# Values estimated by a neural network (not calculations)

triclinic Cs$_3$Dy$_3$YSbSe$_9$ (P-1, #2)
functional: ML-r2SCAN+SOC
remark: 4f levels left out
r2SCAN E$_g$ w/ SOC: 2.03 eV

monoclinic ScSbSe$_3$ (P2$_1$/m, #11)
functional: ML-r2SCAN and r2SCAN+rVV10
ε$_{ion}$: 10.3

CoNi5Ge (P4/mmm)
functional: ML-r²SCAN
imaginary part of the interband dielectric function at 0.75 eV: 67

tetragonal Co$_2$CuSb (I4/mmm, #139)
functional: ML-r²SCAN
reflectance at 650 nm: 53.5 %